Estimates for ideal, clean interfaces

Compound  Theory  Remark  Work of separation [J/m²]
Fm-3m Cu(111)/Fmmm Cs₂P₃(111) interface  surrogate r²SCAN+rVV10  this method failed a lab check: work of separation  0.72
P6₃/mmc Cd(0001)/P6₃/mmc AgAlO₂(11-20) interface  surrogate r²SCAN+rVV10  this method failed a lab check: work of separation  0.83
P2₁3 PdGa(110)/Pn-3m SiC₂N₄(110) interface  surrogate r²SCAN+rVV10  this method failed a lab check: work of separation  0.45
Fm-3m TaN(100)/Pmmn Cu₃Ge(100) interface  surrogate r²SCAN+rVV10  -  2.13
I4/mmm In(101)/P-42₁m BaSe₃(100) interface  surrogate r²SCAN+rVV10  this method failed a lab check: work of separation  1.18
Pm-3m HoMg(100) on P-3m1 CaI2(0001)  surrogate r²SCAN+rVV10  this method failed a lab check: work of separation  0.43
P-4m2 InGaSb₂(001) [zincblende (100)]/P6/mmm Li₃N(11-20) interface  surrogate r²SCAN+rVV10  -  1.49
P-6m2 TaN(10-10)/P6/mmm LaZn₅(10-10) interface  surrogate r²SCAN+rVV10  -  2.19
P42/mnm RuO2(100) on I-42d CuPN2(101)  surrogate r²SCAN+rVV10  this method failed a lab check: work of separation  2.47
I4/mcm Nb₅Ge₃(211)/P6₃/mmc TlInS₂(0001) interface  surrogate r²SCAN+rVV10  this method failed a lab check: work of separation  1.16
P4/nmm PbClF(001) on Fd-3m CoCr2O4(100)  surrogate r²SCAN+rVV10  -  1.05
R-3m RbLaSe₂(0001)/P6₃mc CdBr₂(0001) interface  surrogate r²SCAN+rVV10  -  0.13
Pm-3m MgAu(111)/Fm-3m CaS(100) interface  surrogate r²SCAN+rVV10  this method failed a lab check: work of separation  0.89
Fddd TiSi₂(111)/I4/mmm Hf₃Te₂(001) interface  surrogate r²SCAN+rVV10  -  0.48
Pnma Ru4Si3(010) on P-62m TaN(10-10)  surrogate r²SCAN+rVV10  -  3.74
Pm-3m LaPb₃(100)/Fm-3m MgS(100) interface  surrogate r²SCAN+rVV10  this method failed a lab check: work of separation  0.64